Machine-learning estimates, not calculations

A nearest-neighbor pair of a V_O vacancy and an arsenic atom occupying a hafnium site in monoclinic HfO2 was studied in ML-HSE06 (remark: shallow levels aren't counted), where its E_C − ε(+1/0) equals 1.86 eV.
Vacancy-assisted Ca on B sites (with V_B) in the +2 charge state in BAs (F-43m) (zinc-blende) was studied in estimated r2SCAN, where its activation energy for migration equals 3.53 eV.
Within ML-estimated HSE06, one Co atom in place of a host C atom directly beside one P atom in place of a host Si atom in 4H-SiC is found to have a binding energy (positive if they attract) (Co_C(+1) + P_Si(+1) → Co_C–P_Si(+2)) of 0.25 eV.
A complex of a single Cd atom replacing Al and Ca substituting for Al at nearest-neighbour separation in wurtzite AlN was studied in ML-predicted HSE06, where its fixed-charge binding energy (q = 0) equals 0.29 eV.
A vacant O site beside Ti replacing an Y atom in bixbyite Y2O3 was studied in ML-estimated HSE06, where its binding energy at E_F = the conduction band's bottom equals 0.32 eV.
Al on Cd's site next to a vacancy of Te in zinc-blende CdTe (F-43m) was studied in ML-HSE06 (remark: shallow levels aren't counted), where its transition level for +3/+1 relative to the VBM equals 0.79 eV.
Within ML-r2SCAN, diffusing N interstitials with charge -1 in hafnon, HfSiO4 is found to have a migration barrier of 1.22 eV.
Mo on Ti's site next to interstitial Ni in tetragonal SrTiO3 was studied in surrogate HSE06, where its binding energy (positive if they attract) (Mo_Ti(+1) + Ni_i(0) → Mo_Ti–Ni_i(+1)) equals 0.11 eV.
C on the S sublattice in the first coordination shell of an extra O atom between lattice sites in zinc-blende ZnS was studied in ML-HSE06, where its charge-neutral pair binding energy equals 1.52 eV.
Within surrogate HSE06, the F_O-O_i complex in baddeleyite (ZrO2) (remark: shallow levels aren't counted) is found to have a transition level above valence band (+2/+1) of 0.73 eV.
The Ga_Si-I_O pair in α-quartz SiO2 (P3221) was studied in estimated HSE06, where its pair binding energy at total charge +3 equals 3.4 eV.
Substitutional Zr on the Ga site directly beside the B-on-In substitution in CuAu-type InGaAs2 (an ordered alloy) was studied in ML-predicted HSE06, where its binding energy with pair and constituents neutral equals 0.11 eV.
The Lu_Ga-O_i complex in crystalline InGaZnO4, with Ga and Zn ordered in rows was studied in estimated HSE06, where its charge-conserving binding energy for Lu_Ga(0) + O_i(+1) → Lu_Ga–O_i(+1) equals 0.37 eV.
Within surrogate HSE06, the nearest-neighbour configuration of substitutional Si on the B site and Ti substituting for B in h-BN (P63/mmc) is found to have a binding energy with the Fermi level at mid-gap of 0.37 eV.
The H_i defect and substitutional Mg on the Ge site side by side in germanium was studied in ML-predicted HSE06, where its complex binding energy, Mg_Ge(-2) + H_i(+1) → Mg_Ge–H_i(-1) equals 1.1 eV.
Within ML-estimated HSE06, carbon at a lanthanum site paired with a silicon atom occupying an oxygen site in rhombohedral LaAlO3 is found to have an association energy for C_La(-1) + Si_O(-2) → C_La–Si_O(-3) of 2.84 eV.
The Cu_Al-W_Al complex in α-Al2O3 was studied in ML-predicted HSE06, where its energy gain upon Cu_Al(-2) + W_Al(-2) → Cu_Al–W_Al(-4) equals -1.04 eV.
Substitutional Ag on the Sc site as a nearest neighbour of substitutional In on the Sc site in cubic Sc2O3 (Ia-3) was studied in ML-estimated HSE06 (remark: shallow levels aren't counted), where its transition level above valence band (-1/-2) equals 1.96 eV.
Within ML-estimated HSE06, Lu occupying one Mo site adjacent to substitutional Zr on the Mo site in 2H-MoS2 (P63/mmc) is found to have a stabilization energy of the pair in Lu_Mo(-1) + Zr_Mo(-2) + 2 h⁺ → Lu_Mo–Zr_Mo(-1) of 0.02 eV.
Within ML-predicted HSE06, a complex of substitutional Al on the Ga sublattice and an extra, interstitial Cr atom in GaSb-I is found to have a Fermi-level-dependent binding energy at mid-gap of 0.12 eV.
Within surrogate HSE06, the Cu_Ga substitutional defect paired with one O atom in place of a host N atom at nearest-neighbour distance in wurtzite GaN is found to have a fixed-charge binding energy for Cu_Ga(0) + O_N(+1) → Cu_Ga–O_N(+1) of 0.38 eV.
A Co atom at an interstitial site paired with a Cu atom at an interstitial site in beta-Ga2O3 was studied in ML-predicted HSE06, where its charge-neutral pair binding energy equals 0.9 eV.
A nearest-neighbor pair of Ti substituting for Si and Ca at a Si site in β-Si3N4 was studied in surrogate HSE06, where its stabilization energy of the pair in Ca_Si(+1) + Ti_Si(0) → Ca_Si–Ti_Si(+1) equals 0.48 eV.
Within ML-predicted HSE06, the first-neighbour pair formed by Al on the Ge sublattice and B occupying one Ge site in SiGe, ordered as zinc blende (the real alloy is random) is found to have a binding energy of the neutral pair of -0.27 eV.
N on interstitial sites in the -3 charge state in garnet Y3Al5O12 was studied in estimated HSE06, where its migration barrier equals 1.52 eV.
C on Zn's site next to In on Zn's site in zinc-blende ZnSe was studied in estimated HSE06 (remark: shallow levels aren't counted), where its transition level for +1/-1 relative to the VBM equals 1.87 eV.
Within ML-predicted HSE06, substitutional F on the S site directly beside interstitial N in bulk 2H-WS2 (remark: shallow levels aren't counted) is found to have a 0/-1 level, VBM-referenced of 1.25 eV.
Within estimated HSE06, lanthanum substituting for gallium paired with a missing gallium atom in zinc-blende GaAs (remark: shallow levels aren't counted) is found to have a 0/-1 level below the conduction band minimum of 1.09 eV.
Within estimated HSE06, a complex of W replacing a Zr atom and a missing Hf atom in HfZrO4 (Pc) (an ordered alloy) (remark: shallow levels aren't counted) is found to have a location of ε(-2/-3) above the valence band edge of 3.96 eV.
Within ML-predicted HSE06, Sr at a site normally held by Ce with the Ga-on-Ce substitution as its nearest neighbour in fluorite CeO2 is found to have a reaction energy gain for Ga_Ce(+1) + Sr_Ce(0) → Ga_Ce–Sr_Ce(+1) of 1.14 eV.
Within ML-HSE06, interstitial Cl next to interstitial K in anatase TiO2 is found to have a pair binding energy (Cl_i(+1) + K_i(+1) → Cl_i–K_i(+2)) of 0.09 eV.
Within ML-estimated r2SCAN, interstitially diffusing Zr [+2] in rhombohedral YOF is found to have a migration enthalpy of 1.92 eV.